Compound	Method	Remark	Interfacial work of separation [J/m2]
Pm-3m Ti3AlN(100) on Pm-3m CoAl(110)	ML-r²SCAN+rVV10	this method failed a lab check	3.60
SrGd2O4(001) [Pnma] on top of MoSi2(110) [I4/mmm]	ML-r²SCAN+rVV10	this method failed a lab check	1.38
F-43m SiGe(110) on P63/mmc MoSe2(0001)	ML-r²SCAN+rVV10	this method failed a lab check	0.30
Co2MnSi(110) [Fm-3m] on top of LiF(100) [Fm-3m]	ML-r²SCAN+rVV10	this method failed a lab check	0.39
TeO2(100) [P41212] on top of CdO(100) [Fm-3m]	ML-r²SCAN+rVV10	this method failed a lab check	0.62
Fm-3m Pt(111) on I4/mcm BaTe2(100)	ML-r²SCAN+rVV10	this method failed a lab check	1.91
ZrGe2(001) [Cmcm] on top of KDyS2(10-14) [R-3m]	ML-r²SCAN+rVV10	this method failed a lab check	0.72
ZnSe(111)A [F-43m] on top of SeO2(100) [P42/mbc]	ML-r²SCAN+rVV10	this method failed a lab check	0.37
PbS(111) [Fm-3m] on top of MoTe2(0001) [P63/mmc]	ML-r²SCAN+rVV10	this method failed a lab check	0.25
BaMg2Bi2(10-11) [P-3m1] on top of RbLuS2(0001) [R-3m]	ML-r²SCAN+rVV10	this method failed a lab check	0.21
TaB2(10-11) [P6/mmm] on top of YPtSb(110) [F-43m]	ML-r²SCAN+rVV10	this method failed a lab check	1.99
CdBr2(0001) [P63mc] [4H polytype] on top of LaH2(111) [Fm-3m]	ML-r²SCAN+rVV10	this method failed a lab check	0.62
CuS(0001) [P63/mmc] on top of ZrN(100) [Fm-3m]	ML-r²SCAN+rVV10	this method failed a lab check	2.24
Sb(0001) [R-3m] on top of RbF(100) [Fm-3m]	ML-r²SCAN+rVV10	this method failed a lab check	0.18
PbZrO3(001) [Pbam] on top of Co2MnSi(111) [Fm-3m]	ML-r²SCAN+rVV10	this method failed a lab check	2.76
CuMnAs(100) [P4/nmm] on top of Sr3GaN3(0001) [P63/m]	ML-r²SCAN+rVV10	this method failed a lab check	1.49